Machine-learning estimates, not calculations

Q: What does surrogate HSE06 give for substitutional Sb on the C site and F occupying one C site side by side in 4H-SiC (remark: shallow levels aren't counted)?
A: The transition level below conduction band (+1/0) is 0.65 eV.

Task: estimate the surrogate HSE06 result for the Al vacancy in the first coordination shell of the Al monovacancy in alpha-Al2O3 (remark: shallow levels aren't counted).
Answer: E_C − ε(-2/-3) 5.97 eV

Task: estimate the surrogate HSE06 result for B in place of one W atom next to B in place of one W atom in 2H-WS2 (remark: shallow levels aren't counted).
Answer: transition level below conduction band (0/-1) 1.09 eV

Task: estimate the ML-estimated HSE06 result for substitutional Mo on the Cd sublattice beside Be in place of one Cd atom in cubic CdTe (remark: shallow levels aren't counted).
Answer: transition level below conduction band (+1/0) 0.72 eV